Approximate values from a learned model for known or invented materials (not first-principles results):

melt-quenched amorphous Si11Sb20Te42Se27 (at.%) was studied in an ML model of a learned potential, where its specific mass equals 4.95 g/cm3.

BBaGaIr2 (I4mm) was studied in ML-DFT (r2SCAN), where its bulk modulus B equals 86 GPa.

Within ML-r2SCAN+rVV10 with HSE06 band edges, CsCl-type TlCl(110) on top of tetragonal CuGaS2(103) is found to have a valence band offset E_v(TlCl) − E_v(CuGaS2) of -1.26 eV.

Within ML-HSE06 + SOC, the junction between GaP and AlxGa1−xAs (x = 0.1875), strained to AlAs (001) (remark: this method failed a lab check) is found to have a valence band offset E_v(GaP) − E_v(Al0.1875Ga0.8125As) of -0.16 eV.

Li7O6V (P1) was studied in ML-DFT (r2SCAN), where its ε_elec from r2SCAN equals 3.33.

the junction between InxAl1−xP (x = 0.125) and InxGa1−xP (x = 0.6875), strained to GaAs (001) was studied in ML-HSE06 + SOC (remark: this method failed a lab check), where its conduction band offset E_c(In0.6875Ga0.3125P) − E_c(In0.125Al0.875P) equals 0.13 eV.

Within ML-DFT (r2SCAN), La3Mn3Ni (R-3) is found to have a shear modulus of 18.0 GPa.

Within ML-DFT (r2SCAN), CaIr6Sc3Y2 (R3m) is found to have a bulk modulus B of 150 GPa.

Within ML-DFT (r2SCAN), EuGdO7Zr2 (C2/m) is found to have an electron effective mass of 18.2 m₀.

Within ML-DFT (r2SCAN), InPtRu2 (P63/mmc) is found to have a shear modulus of 65 GPa.

Within ML-DFT (r2SCAN), SrSmGaO4 (Pna21) (remark: without LO-TO splitting) is found to have an ω_max(Γ) of 726 cm⁻¹.

Within an ML model of a learned potential, amorphous Si65La30Ti5 oxide is found to have a specific mass of 3.58 g/cm3.

Within ML-DFT (r2SCAN), the (0001) surface of Al3OF7 (R3) is found to have a valence band maximum below the vacuum level of 9.32 eV.

Within ML-r2SCAN+rVV10 with HSE06 band edges, O incorporated on the Te sublattice (O_Te) in MgTe (P63/mmc) (remark: further charges may be stable) is found to have a charge-state transition level (1+/0) referenced to the VBM of 0.03 eV.

Within ML-r2SCAN+rVV10, Ga2O4Sr (Fd-3m) is found to have a shear modulus of 31.7 GPa.

In2IrTa2 (P-1) was studied in ML-DFT (r2SCAN), where its E_form equals -0.23 eV atom⁻¹.